formula & symmetry & theory & minimum principal-axis bare plasma energy ħω_p,min [eV] \\
\hline
tetragonal ScRh2Sn & P4/mmm & ML-DFT-r2SCAN & 2.87 \\
orthorhombic YMg10Pd2 & Fmmm & ML-DFT-r2SCAN & 4.28 \\
hexagonal La2In30Ga4Sn12P2Rh & P-6m2 & ML-DFT-r2SCAN & 3.07 \\
orthorhombic BaY2AgZn2In3 & Amm2 & ML-DFT-r2SCAN & 2.54 \\